Machine-learning estimates, not calculations

rock-salt MgO, nearest-neighbor pair of a selenium atom occupying an oxygen site and aluminum at a magnesium site / ML-HSE06 (remark: shallow levels aren't counted) / E(+1/-1) − E_VBM: 6.53 eV
hexagonal La2O3, complex of tungsten in place of one lanthanum atom and an Y_La substitution / estimated HSE06 (remark: shallow levels aren't counted) / -2/-3 charge-state transition energy above the VBM: 4.82 eV